Surrogate-model predictions for possibly hypothetical materials.

We ran ML-r2SCAN on Ca2CuGa3 (P6_3/mmc) and found that its ρ·λ is 22 ×10⁻¹⁶ Ω m².
We ran ML-r2SCAN on Y3Au2Al9 (Immm) and found that its ρ·λ is 25 ×10⁻¹⁶ Ω m².
We ran ML-r2SCAN on Sc3Mn2Zn4 (I4/mmm) and found that its ρ·λ is 20 ×10⁻¹⁶ Ω m².
We ran ML-r2SCAN on Sr2Zn3AuGa4 (P-4m2) and found that its ρ·λ is 13 ×10⁻¹⁶ Ω m².
When Y4As3 (I-43d) is calculated with ML-r2SCAN+rVV10, the ρ·λ is 30 ×10⁻¹⁶ Ω m².
We ran ML-r2SCAN on Sr2YIn2 (Cm) and found that its ρ·λ is 41 ×10⁻¹⁶ Ω m².
When SrIr3Ga2 (P6/mmm) is calculated with ML-r2SCAN, the ρ·λ is 11 ×10⁻¹⁶ Ω m².
When Ba2Mg4AuPt3 (P-4m2) is calculated with ML-r2SCAN, the ρ·λ is 21 ×10⁻¹⁶ Ω m².
When Ca6Hf7Mg8Cu9Rh7 (F-43m) is calculated with ML-r2SCAN, the ρ·λ is 29 ×10⁻¹⁶ Ω m².
We ran ML-r2SCAN+rVV10 on Ho3CTe2 (C2/c) and found that its ρ·λ is 27 ×10⁻¹⁶ Ω m².
We ran ML-r2SCAN on Y2RhS (Amm2) and found that its ρ·λ is 19 ×10⁻¹⁶ Ω m².
When Hg6Li2O (P2_1/c) is calculated with ML-r2SCAN, the ρ·λ is 29 ×10⁻¹⁶ Ω m².